Estimated by a model fitted to DFT

ML-predicted HSE06 predicts that a complex of Ca at a Hf site and Te on the O site in monoclinic HfO2 has a binding energy of the pair in charge state +4 of 3.38 eV.